Mg17Ni18RhO36 (space group P-1)
functional: ML-HSE06 hybrid DFT
estimated bandgap energy: 2.69 eV

Ba4Na2NdRu3O14 (space group P63mc)
functional: ML-HSE06 hybrid DFT
remark: 4f levels left out
estimated bandgap energy: 2.46 eV

Pu3Th2Se2S3O30 (space group P-1)
functional: ML-HSE06 hybrid DFT
estimated bandgap energy: 3.49 eV

NbIn2GaCu3Mo2Pd3 (space group C2/c)
functional: ML-HSE06 hybrid DFT
estimated bandgap energy: 0.00 eV

H2ReF6 (space group P-31m)
functional: ML-HSE06 hybrid DFT
estimated bandgap energy: 3.58 eV

Zn3WN4 (space group P-43m)
functional: ML-HSE06 hybrid DFT
estimated bandgap energy: 3.43 eV

C8H7BrO3S (space group P21/m)
functional: ML-HSE06 hybrid DFT
estimated bandgap energy: 4.37 eV

SbW3S8 (space group P-6m2)
functional: ML-HSE06 hybrid DFT
estimated bandgap energy: 0.00 eV

CuSiSbAs3Ir (space group P1)
functional: ML-HSE06 hybrid DFT
estimated bandgap energy: 0.71 eV

CaMn2SnO6 (space group P21)
functional: ML-HSE06 hybrid DFT
estimated bandgap energy: 1.92 eV

Cs2PaBr2I4 (space group I4/mmm)
functional: ML-HSE06 hybrid DFT
estimated bandgap energy: 3.17 eV

KUAsO6 (space group Imma)
functional: ML-HSE06 hybrid DFT
estimated bandgap energy: 3.58 eV